These calculated values have been blurred a little, so none is exact

According to approximate HSE06, Ca atom at an interstitial site with charge +2 in monoclinic HfO2 has a migration barrier (within the (-1 0 2) plane) of 2.45 eV.